Properties predicted by machine learning.

ML-r²SCAN+U on a learned potential's paths predicts that O vacancy (V_{O}) diffusion in rhombohedral Sc₆Mg₃O in R-3m, No. 166 (ion charge: -2, path: the easiest) has an activation energy for migration of 2.6 eV.
ML-r²SCAN on a learned potential's paths gives Au migration by the vacancy mechanism in BaAuBi in P63/mmc (path: the easiest) an activation energy for migration of 1.2 eV.
ML-r²SCAN+rVV10 on a learned potential's paths predicts that Si vacancy (V_{Si}) diffusion in orthorhombic Si₅Se₂S₈ in Ibam, No. 72 (ion charge: 2, path: the easiest) has an activation energy for migration of 1.1 eV.
ML-r²SCAN on a learned potential's paths gives Li hopping between interstitial positions in orthorhombic LiCdAgGeS₄ in Pmn2₁, No. 31 (ion charge: 1, path: the easiest) an activation energy for migration of 0.4 eV.
ML-HSE06 on a learned potential's paths predicts that Mg vacancy (V_{Mg}) diffusion in orthorhombic MgCuO₂ in Pmc2₁, No. 26 (ion charge: 2, path: the easiest) has an activation energy for migration of 0.9 eV.
ML-r²SCAN on a learned potential's paths predicts that S vacancy (V_{S}) diffusion in monoclinic Th₂TiNbS₆ in C2/m, No. 12 (ion charge: -2, path: the easiest) has an activation energy for migration of 1.4 eV.
ML-r²SCAN on a learned potential's paths gives Sr vacancy (V_{Sr}) diffusion in tetragonal Sr₂Mn₂OSe₂F₂ in I4/mmm, No. 139 (ion charge: 2, path: the easiest) an activation energy for migration of 1.5 eV.
ML-r²SCAN on a learned potential's paths predicts that C migration by the interstitial mechanism in Ge2C in P-1 (path: the easiest) has an activation energy for migration of 0.9 eV.